* SmPd2Ge (101) (#62): an ML model of the study of adsorption in HSE06 (starting from r²SCAN+rVV10's structures) hydrogen adsorption energy calculated with the HSE06 hybrid functional -0.55 eV